compound  symmetry  case  functional  remark  result
AcTaO4  P2/c, no. 13  at 300 K  ML-r2SCAN  -  isotopically pure lattice thermal conductivity 6 W/(m K)
Zr2RhGa  P2_1/m, no. 11  -  ML-r2SCAN  -  resistivity at 300 K 61 μΩ cm
MgAlSn8Ir2  F222, no. 22  -  ML-r2SCAN  -  plasma frequency 3.1 eV
Pr2Ti3O9  P-1  at 300 K  ML-r2SCAN  -  isotopically pure lattice thermal conductivity 2.5 W/(m K)
cobalt (0001) on top of thorium dioxide (110) (fluorite type)  -  -  ML-r²SCAN+rVV10 with HSE06 band edges  -  electron barrier 3.0 eV
SiDy4Se8  C222, no. 21  -  ML-HSE06  4f levels left out  predicted band gap 1.8 eV
CuO  Fm-3m  (110) surface, from the bulk band edges  ML-HSE06  -  ionization potential 6.3 eV
monolayer SnSe on Rh(110)  -  -  ML-r²SCAN+rVV10 with HSE06 band edges  this method failed a lab check  electron barrier 0.6 eV
aluminum antimonide  P6_3mc, no. 186  Al-site Si (Si_Al)  ML-HSE06  further charges may be stable  transition level above valence band (0/-1) 1.4 eV
Ge30.4Y2.8La1.4O62.2N3.3 glass  -  -  ML-r²SCAN+rVV10  a learned potential made the glass  density 4.3 g/cm³
tantalum (110) on a zinc thioaluminate (110) substrate  -  -  ML-r²SCAN+rVV10 with HSE06 band edges  this method failed a lab check  electron barrier 0.8 eV
hafnium silicate with a crystalline AlW metal gate, with 7 O/nm² at the interface  -  -  ML-r2SCAN  a learned potential made the glass; this method failed a lab check  effective work function 4.2 eV
Hf3Ti4Fe16Zn  P-43m, no. 215  -  ML-r2SCAN  -  bulk modulus 147 GPa
non-crystalline iron-calcium-boron (81 at.% Fe, 5 at.% Ca and 14 at.% B)  -  -  ML-r2SCAN  a learned potential made the glass; the modulus is about 15% above a fully relaxed glass's  Young's modulus 132 GPa
amorphous La60Hf40 oxynitride with 28% N  -  -  ML-r²SCAN+rVV10  a learned potential made the glass  formation energy -3.1 eV/atom
DyCuAlGa2  I4mm  -  ML-r2SCAN  -  resistivity at 300 K 14 μΩ cm